Compound  Space group  Case  Method  Remark  Result
AgCuAl₂Te₄  #121  indium-on-aluminum substitution, in the growth limit that most favours this defect  ML-r²SCAN+rVV10 with HSE06 band edges  further charges may be stable  formation energy with the Fermi level at midgap -0.01 eV
SiS2  P-3m1  interstitial Li  an ML model of the study of a defect (r²SCAN+rVV10, against HSE06's band edges)  further charges may be stable  defect formation energy at mid-gap under the most favorable growth conditions -0.21 eV
RuSe2  Pa-3  N on Se's site, in the growth that favours it most  ML-r²SCAN with HSE06 band edges  further charges may be stable  formation energy with the Fermi level at midgap 3.87 eV
AgMgSCl  #19  hydrogen interstitial defect  an ML model of the study of a defect (r²SCAN+rVV10, against HSE06's band edges)  further charges may be stable  defect formation energy at mid-gap under the most favorable growth conditions 1.78 eV
Ge₂SeS  #11  iodine-on-sulfur substitution, in the growth limit that most favours this defect  ML-r²SCAN+rVV10 with HSE06 band edges  further charges may be stable  formation energy with the Fermi level at midgap 1.74 eV
Ca₄P₆O₁₉  #2  carbon-on-oxygen substitution, in the growth limit that most favours this defect  ML-r²SCAN with HSE06 band edges  further charges may be stable  formation energy with the Fermi level at midgap 3.11 eV
CsGaSb4  Pnma  Cs vacancy, in the growth that favours it most  ML-r²SCAN+rVV10 with HSE06 band edges  further charges may be stable  formation energy with the Fermi level at midgap 0.44 eV
SbAsS₃  #62  hydrogen interstitial defect  an ML model of the study of a defect (r²SCAN+rVV10, against HSE06's band edges)  further charges may be stable  defect formation energy at mid-gap under the most favorable growth conditions 0.79 eV
Sc₂GeS₅  #2  sulfur on the scandium site, in the growth limit that most favours this defect  ML-r²SCAN with HSE06 band edges  further charges may be stable  formation energy with the Fermi level at midgap 1.66 eV
C₁₅H₁₄O₅S  #2  missing hydrogen atom, in the growth limit that most favours this defect  ML-r²SCAN with HSE06 band edges  further charges may be stable  formation energy with the Fermi level at midgap 1.38 eV
CsAcSnS₃  #11  fluorine-on-sulfur substitution  an ML model of the study of a defect (r²SCAN, against HSE06's band edges)  further charges may be stable  defect formation energy at mid-gap under the most favorable growth conditions 0.82 eV
Al₃Ga₄SbAs₂N₄  #2  lithium-on-gallium substitution, in the growth limit that most favours this defect  ML-r²SCAN with HSE06 band edges  further charges may be stable  formation energy with the Fermi level at midgap 1.47 eV
Mg2HgS3  Fdd2  Cl on S's site, in the growth that favours it most  ML-r²SCAN with HSE06 band edges  further charges may be stable  formation energy with the Fermi level at midgap 0.27 eV
Sr₃MgPtO₆  #167  fluorine-on-oxygen substitution, in the growth limit that most favours this defect  ML-r²SCAN with HSE06 band edges  further charges may be stable  formation energy with the Fermi level at midgap 2.00 eV
BiSbTe₃  #160  magnesium interstitial defect  an ML model of the study of a defect (r²SCAN+rVV10, against HSE06's band edges)  further charges may be stable  defect formation energy at mid-gap under the most favorable growth conditions 1.11 eV
Cu₂ZnSiTe₃S  #8  antimony-on-silicon substitution  an ML model of the study of a defect (r²SCAN, against HSE06's band edges)  further charges may be stable  defect formation energy at mid-gap under the most favorable growth conditions 1.15 eV
MgCdSeS  #156  indium-on-cadmium substitution, in the growth limit that most favours this defect  ML-r²SCAN with HSE06 band edges  further charges may be stable  formation energy with the Fermi level at midgap -0.40 eV
Mg₃Se₂S  #9  nitrogen-on-sulfur substitution, in the growth limit that most favours this defect  ML-r²SCAN+rVV10 with HSE06 band edges  further charges may be stable  formation energy with the Fermi level at midgap 1.38 eV
HfOS  P213  interstitial Cd, in the growth that favours it most  ML-r²SCAN with HSE06 band edges  further charges may be stable  formation energy with the Fermi level at midgap 4.43 eV
ZrCoSb  #216  silicon-on-antimony substitution, in the growth limit that most favours this defect  ML-r²SCAN with HSE06 band edges  further charges may be stable  formation energy with the Fermi level at midgap 0.64 eV
AgInSeS  Cc  P on S's site, in the growth that favours it most  ML-r²SCAN+rVV10 with HSE06 band edges  further charges may be stable  formation energy with the Fermi level at midgap 1.25 eV
Ba2LaBiO6  C2/m  Sn on Bi's site, in the growth that favours it most  ML-r²SCAN with HSE06 band edges  further charges may be stable  formation energy with the Fermi level at midgap 0.37 eV
K₂Si₃Bi₂CO₁₂  #4  nitrogen-on-oxygen substitution, in the growth limit that most favours this defect  ML-r²SCAN+rVV10 with HSE06 band edges  further charges may be stable  formation energy with the Fermi level at midgap 2.97 eV
CuHg₂GeS₄  #12  lithium-on-mercury substitution, in the growth limit that most favours this defect  ML-r²SCAN with HSE06 band edges  further charges may be stable  formation energy with the Fermi level at midgap 0.36 eV
C₃₆H₃₈  #2  selenium-on-carbon substitution, in the growth limit that most favours this defect  ML-r²SCAN with HSE06 band edges  further charges may be stable  formation energy with the Fermi level at midgap 1.48 eV
MgAlBO₄  #1  carbon-on-oxygen substitution  an ML model of the study of a defect (r²SCAN, against HSE06's band edges)  further charges may be stable  defect formation energy at mid-gap under the most favorable growth conditions 4.46 eV
arsenopyrite-type RhSb₂  -  silicon-on-antimony substitution, in the growth limit that most favours this defect  ML-r²SCAN with HSE06 band edges  further charges may be stable  formation energy with the Fermi level at midgap 0.70 eV
Ge₂S₃F  #146  boron-on-germanium substitution, in the growth limit that most favours this defect  ML-r²SCAN with HSE06 band edges  further charges may be stable  formation energy with the Fermi level at midgap 1.52 eV
CuBO₂  #166  missing boron atom, in the growth limit that most favours this defect  ML-r²SCAN with HSE06 band edges  further charges may be stable  formation energy with the Fermi level at midgap 0.48 eV
Pb2ZrTiO6  R3m  Cr on Ti's site, in the growth that favours it most  ML-r²SCAN with HSE06 band edges  further charges may be stable  formation energy with the Fermi level at midgap -0.16 eV
Ba₂Ca(BO₃)₂  #12  potassium-on-barium substitution, in the growth limit that most favours this defect  ML-r²SCAN with HSE06 band edges  further charges may be stable  formation energy with the Fermi level at midgap -0.87 eV